Output of a DFT surrogate for materials that may not exist:

ML-DFT-r2SCAN run on cubic Rh2Hf6NaK3O9 (F-43m) finished: G-modulus = 67 GPa
ML-DFT-r2SCAN run on rhombohedral Cu5As2 (R-3m) finished: G-modulus = 20.2 GPa
ML-DFT-r2SCAN run on ScPd12Be3 (Im-3m) finished: G-modulus = 50 GPa
ML-DFT-r2SCAN run on orthorhombic SnGa3Sc4 (Imm2) finished: G-modulus = 51 GPa
ML-DFT-r2SCAN run on trigonal GaAgP2Se6 (P-31c) finished: G-modulus = 13.0 GPa
ML-DFT-r2SCAN run on monoclinic PdNb3Ti6 (P21/m) finished: G-modulus = 36.1 GPa
ML-DFT-r2SCAN run on BaCa4Ag2Au2 (P-3c1) finished: G-modulus = 13.0 GPa
ML-DFT-r2SCAN run on Cs2Se2O7 (P21) finished: G-modulus = 7.4 GPa
ML-DFT-r2SCAN run on orthorhombic V4Cu3Se8 (Cmm2) finished: G-modulus = 35.2 GPa
ML-DFT-r2SCAN run on Ru2TiZn (P4/mmm) finished: G-modulus = 88 GPa
ML-DFT-r2SCAN run on trigonal NbTi2Sr3O9 (P-3m1) finished: G-modulus = 110 GPa
ML-DFT-r2SCAN run on tetragonal CuPt3Co2 (P4/mmm) finished: G-modulus = 91 GPa
ML-DFT-r2SCAN run on tetragonal GaPtNiTi (I-4m2) finished: G-modulus = 62 GPa
ML-DFT-r2SCAN run on orthorhombic Pt23Cu12Mn23 (Cmmm) finished: G-modulus = 77 GPa
ML-r2SCAN+rVV10 run on triclinic Bi2HgZnAs2Se2 (P-1) finished: G-modulus = 16.6 GPa
ML-r2SCAN+rVV10 run on trigonal Ni3Co9Ca4Sr4 (P3m1) finished: G-modulus = 18.5 GPa
ML-DFT-r2SCAN run on rhombohedral V4Y7Se2S9 (R-3m) finished: G-modulus = 50 GPa
ML-DFT-r2SCAN run on tetragonal Ga2LaP3 (I-4m2) finished: G-modulus = 36.5 GPa
ML-DFT-r2SCAN run on Ca3Mg3NiPbS4O4 (P1) finished: G-modulus = 43.1 GPa
ML-DFT-r2SCAN run on tetragonal Ti18Al3Zn3GeAu5 (I-4) finished: G-modulus = 61 GPa
ML-DFT-HSE06 run on orthorhombic MnLaAs2O8 (P21212) finished: G-modulus = 37.8 GPa
ML-r2SCAN+rVV10 run on monoclinic MnLa4Te7 (Cm) finished: G-modulus = 21.3 GPa
ML-DFT-r2SCAN run on CaZrTiAl6Ir2 (Fmm2) finished: G-modulus = 71 GPa
ML-r2SCAN+U run on monoclinic Ca7F16 (C2/m) finished: G-modulus = 37.9 GPa
ML-DFT-r2SCAN run on tetragonal NVO5 (P4/n) finished: G-modulus = 14.7 GPa
ML-DFT-r2SCAN run on hexagonal InTi4GeN2 (P-6m2) finished: G-modulus = 101 GPa
ML-DFT-r2SCAN run on triclinic Ga2Co3 (P-1) finished: G-modulus = 69 GPa
ML-DFT-PBEsol run on orthorhombic Pd2CaGe (Pnma) finished: G-modulus = 35.6 GPa
ML-DFT-r2SCAN run on La5As2O12 (C2/m) finished: G-modulus = 52 GPa
ML-r2SCAN+rVV10 run on rhombohedral C8H4Cl2S8 (R3m) finished: G-modulus = 6.8 GPa
ML-r2SCAN+rVV10 run on monoclinic Te2H7O8AsSr (P21/c) finished: G-modulus = 17.3 GPa
ML-DFT-r2SCAN run on trigonal Fe3SiPd4Rh24 (P-31m) finished: G-modulus = 117 GPa